Learned estimates of DFT results for real and hypothetical materials.

When triclinic Cs1 S2 Se1 Ti1 (P-1, no. 2) is calculated with ML-r2SCAN+rVV10, the effective mass of a hole (m*h) is 1.39 m0.
We ran ML-r2SCAN+rVV10, without spin-orbit coupling, averaged at 300 K, over all directions on monoclinic Mg1 S3 Se1 Sn1 Tl2 (Cm, no. 8) and found that its mean hole effective mass mh* is 0.60 m0.